According to ML-r2SCAN+rVV10, Zr8C3N2(20-1) surface (C2/m, No. 12) has a work function of 4.00 eV.

According to ML-r²SCAN, Zr3Sn(010) surface (Cmcm, No. 63) has a work function of 3.95 eV.